# Properties predicted by machine learning (not first-principles results)

formula	symmetry	theory	lowest plasmon energy ħω_pl [eV]
Ni2Ag4GeP11W	I4/mmm	ML-DFT (r2SCAN)	18.9